# Output of a DFT surrogate for known or invented materials

Within ML-HSE, NdN (Fm-3m) (remark: 4f levels left out) is found to have a predicted energy gap of 0.47 eV.
Within ML-r2SCAN+rVV10, a-Te0.53F0.47 (density 2.115 g/cm³) (remark: a learned potential made the glass) is found to have an energy of formation from the elements of -0.82 eV/atom.